Estimates for ideal, clean interfaces

ThSe2(100)/PbSe(110) stack
functional: ML-estimated r2SCAN+rVV10
work of separation: 0.31 J/m2

Mo(100)/KLaTe2(10-14) stack
functional: ML-estimated r2SCAN+rVV10
remark: this method failed a lab check: work of separation
work of separation: 1.47 J/m2

P-6m2 MoP(10-11) on Pmmn Cu3Sn(021)
functional: ML-estimated r2SCAN+rVV10
work of separation: 2.85 J/m2

V3Si(111)/CaF2(111) stack
functional: ML-estimated r2SCAN+rVV10
remark: this method failed a lab check: work of separation
work of separation: 1.48 J/m2

Mo3Ge(110)/rhombohedral Al2O3(01-12) stack
functional: ML-estimated r2SCAN+rVV10
remark: this method failed a lab check: work of separation
work of separation: 1.99 J/m2

Fm-3m Yb(100) on Pnma YScO3(001)
functional: ML-estimated r2SCAN+rVV10
remark: this method failed a lab check: work of separation
work of separation: 1.41 J/m2

Mo(111)/Sc5Ge3(0001) stack
functional: ML-estimated r2SCAN+rVV10
work of separation: 4.01 J/m2

Fm-3m Ac(111) on R-3m RbTbSe2(10-14)
functional: ML-estimated r2SCAN+rVV10
remark: this method failed a lab check: work of separation
work of separation: 0.85 J/m2

K(110)/V-ended V3Si(001)
functional: ML-estimated r2SCAN+rVV10
remark: this method has passed no lab check, and failed one on pairs that react
work of separation: 0.91 J/m2

PrCd(100)/Ir2P(100) stack
functional: ML-estimated r2SCAN+rVV10
work of separation: 4.74 J/m2

hexagonal Co(10-11)/CeO2(111) stack
functional: ML-estimated r2SCAN+rVV10
remark: this method failed a lab check: work of separation
work of separation: 1.89 J/m2

hexagonal Si3N4(0001)/CuCl(111)A stack
functional: ML-estimated r2SCAN+rVV10
work of separation: 1.33 J/m2

YPd3(100)/CoB(110) stack
functional: ML-estimated r2SCAN+rVV10
work of separation: 3.81 J/m2

NdBO3(100)/SeO2(100) stack
functional: ML-estimated r2SCAN+rVV10
work of separation: 0.74 J/m2

Fe(110)/tetragonal BaTiO3(210) stack
functional: ML-estimated r2SCAN+rVV10
remark: this method failed a lab check: work of separation
work of separation: 1.77 J/m2

Pna21 LiB3O5(100) on Fm-3m Xe(110)
functional: ML-estimated r2SCAN+rVV10
work of separation: 0.19 J/m2

TiPtGe(100)/BaO2(001) stack
functional: ML-estimated r2SCAN+rVV10
work of separation: 0.94 J/m2

CdF2(110)/Ca3WO6(001) stack
functional: ML-estimated r2SCAN+rVV10
work of separation: 1.53 J/m2

Fm-3m La(111) on F-43m ZnS(111)A
functional: ML-estimated r2SCAN+rVV10
remark: this method failed a lab check: work of separation
work of separation: 1.91 J/m2

PtSi(101)/YbSi2(10-11) stack
functional: ML-estimated r2SCAN+rVV10
work of separation: 2.26 J/m2

Y2O3(110)/GdAlO3(100) stack
functional: ML-estimated r2SCAN+rVV10
work of separation: 2.06 J/m2

Fe(110)/Ba2OTe(001) stack
functional: ML-estimated r2SCAN+rVV10
remark: this method failed a lab check: work of separation
work of separation: 0.76 J/m2

Pm-3m ScRh3(111) on I4/mcm CuAl2(110)
functional: ML-estimated r2SCAN+rVV10
work of separation: 4.42 J/m2

Ce(001)/PtCoO2(11−20)
functional: ML-estimated r2SCAN+rVV10
remark: this method has passed no lab check, and failed one on pairs that react
work of separation: 4.6 J/m2